According to ML-r2SCAN+rVV10, Ni(111) on HfC(110) (remark: this method failed a lab check) has a work of separation W_sep of 4.59 J m-2.

According to ML-r2SCAN+rVV10, Ta(110) on Nb-terminated NbB2(0001) (remark: this method failed a lab check) has a work of separation W_sep of 5.48 J m-2.

At the ML-r2SCAN+rVV10 level, Re(0001) on Si3N4(10−10) (α-silicon nitride structure) (remark: this method failed a lab check) shows a work of separation W_sep of 2.72 J m-2.

According to ML-r2SCAN+rVV10, Na(110) on Ti-ended Ti2GaC(0001) (211 MAX structure) (remark: this method failed a lab check) has a work of separation W_sep of 1.42 J m-2.

According to ML-r2SCAN+rVV10, Li(110) on C54-type TiSi2(111) (remark: this method failed a lab check) has a work of separation W_sep of 1.88 J m-2.

At the ML-r2SCAN+rVV10 level, Hf(0001) on LiCl(110) (remark: this method failed a lab check) shows a work of separation W_sep of 0.78 J m-2.

At the ML-r2SCAN+rVV10 level, Pd(001) on Ca-terminated CaTiO3(010) (remark: this method failed a lab check) shows a work of separation W_sep of 1.22 J m-2.

At the ML-r2SCAN+rVV10 level, Y(0001) on Ti2N(110) (remark: this method failed a lab check) shows a work of separation W_sep of 2.83 J m-2.

According to ML-r2SCAN+rVV10, Hf(0001) on KBr(001) (remark: this method failed a lab check) has a work of separation W_sep of 0.45 J m-2.

According to ML-r2SCAN+rVV10, Mg(0001) on C-terminated WC(0001) (remark: this method failed a lab check) has a work of separation W_sep of 4.45 J m-2.

According to ML-r2SCAN+rVV10, Mg(0001) on AlPO4(10−12) (remark: this method failed a lab check) has a work of separation W_sep of 0.50 J m-2.

At the ML-r2SCAN+rVV10 level, La(111) on LiNbO3(11−20) (remark: this method failed a lab check) shows a work of separation W_sep of 2.13 J m-2.